Approximate values: calculated results with some random noise added.

Checked the approximate HSE06 transition level below conduction band (+1/0) for F on O's site next to a vacancy of Zr in HfZrO4 (Pc, an ordered alloy) (remark: F_O–v_Zr(+1) can rearrange into a lower defect; the host may rearrange around F_O–v_Zr(+1); the host may rearrange around F_O–v_Zr(0); F_O–v_Zr can rearrange into a lower defect) and got 4.5 eV.
Applied to Y on Ti's site next to Y on Ti's site in anatase TiO2 (I41/amd), approximate HSE06 gives the transition level below conduction band (0/-1) as about 2.1 eV.
Result for a phosphorus dopant on a silicon site neighboring a magnesium dopant on a silicon site in β-trisilicon tetranitride, approximate HSE06 level, transition level below conduction band (+1/0): about 5.5 eV.
Q: What is the approximate HSE06 transition level below conduction band (-4/-5) for an interstitial oxygen atom neighboring a missing silicon atom in β-trisilicon tetranitride (remark: v_Si–O_i(-4) may not be converged; the host may rearrange around v_Si–O_i(-5); v_Si–O_i(-5) may not be converged; v_Si–O_i can rearrange into a lower defect)? A: 2.05 eV.
